Approximate values from a learned model for real and hypothetical materials:

ML-HSE06 hybrid DFT predicts that glassy Ge0.37Sb0.24Te0.39 (remark: a learned potential made the glass) has a predicted gap without tail states of 1.2 eV.